Machine-learning estimates, not calculations

Compound & Symmetry & System & Theory & Result \\
\hline
monoclinic HfO2 & P21/c & As on Hf's site next to Nb on Hf's site & ML-predicted HSE06 & pair binding energy for Fermi level at the host's own trapped hole's level (isolated defects minus complex) 0.07 eV \\
3C-SiC & F-43m & Be on Si's site next to Mg on Si's site & surrogate HSE06 & pair binding energy for EF at the CBM (isolated defects minus complex) -1.57 eV \\
wurtzite GaN & - & (Ge_Ga + Te_N) complex & ML-estimated HSE06 & pair binding energy for neutral defects (isolated defects minus complex) -0.57 eV \\
α-Al2O3 & R-3c & Be on Al's site next to Re on Al's site & estimated HSE06 & pair binding energy for (Be_Al–Re_Al)⁰ from Be_Al⁻ + Re_Al⁺ (isolated defects minus complex) 0.72 eV \\